{"compound": "YCu", "space_group": "C2/m", "system": "(20-1) surface", "method": "ML-r2SCAN+rVV10", "work function [eV]": 3.1}